Estimated by a model fitted to DFT

| Compound | Symmetry | Case | Method | Result |
|---|---|---|---|---|
| lanthana | P-3m1 | vacancy-mediated As diffusion on the O sublattice, hexagonal, 1- charge state | estimated HSE | migration barrier 2.97 eV |
| diamond cubic silicon | Fd-3m | substitutional vanadium neighboring substitutional Se | ML-HSE | association energy (positive if bound) for neutral defects 1.42 eV |
| ZnSe | F-43m | Co migration by the interstitial mechanism, zinc-blende, charge 0 | ML-predicted HSE | migration barrier 0.28 eV |
| carbon | Fd-3m | K–Mg defect pair (K(i)–Mg(C)) | ML-estimated HSE | association energy (positive if bound) for neutral defects 5.95 eV |
| 2H-tungsten diselenide | P6_3/mmc | Sr–B defect pair (Sr(W)–B(W)) | ML-estimated HSE | association energy (positive if bound) for neutral defects 1.77 eV |
| β-gallium(III) oxide | C2/m | Ge–Ag defect pair (Ge(Ga)–Ag(Ga)) | ML-estimated HSE | association energy (positive if bound) for Ag(Ga)′ + Ge(Ga)• → (Ag(Ga)-Ge(Ga))× 0.59 eV |
| monoclinic zirconium dioxide | - | S–Ge defect pair (S(O)–Ge(Zr)) | estimated HSE | association energy (positive if bound) for Fermi level at the conduction band minimum 0.62 eV |
| zinc blende cadmium telluride | F-43m | Mg–La defect pair (Mg(Cd)–La(Cd)) | surrogate HSE | association energy (positive if bound) for neutral defects 0.06 eV |
| yttrium oxyfluoride | R-3m | N hopping between interstitial positions, rhombohedral, 1- charge state | ML-predicted r²SCAN | migration barrier 1.4 eV |
| CaF2 | Fm-3m | Sb migration by the interstitial mechanism, fluorite-type, charge +5 | estimated r²SCAN | migration barrier 3.02 eV |
| cubic indium phosphide | F-43m | S–Re defect pair (S(P)–Re(In)) | ML-estimated HSE | association energy (positive if bound) for Re(In)•• + S(P)• → (Re(In)-S(P))••• -0.85 eV |
| tungsten | Im-3m | vacancy-mediated Y diffusion on the W sublattice, bcc | ML-predicted r²SCAN | migration barrier 2.06 eV |
| gallium arsenide | F-43m | Fe hopping between interstitial positions, zinc-blende, 3+ charge state | surrogate HSE | migration barrier 0.89 eV |
| rutile (titanium dioxide) | - | S–Nb defect pair (S(O)–Nb(Ti)) | estimated HSE | association energy (positive if bound) for Nb(Ti)• + S(O)•••••• → (Nb(Ti)-S(O))••••••• -0.23 eV |
| Y2O3 | Ia-3 | Ti migration by the interstitial mechanism, bixbyite, charge 0 | ML-estimated r²SCAN | migration barrier 1.54 eV |
| wurtzite gallium nitride | - | Na–Mg defect pair (Na(Ga)–Mg(Ga)) | ML-HSE | association energy (positive if bound) for neutral defects 0.82 eV |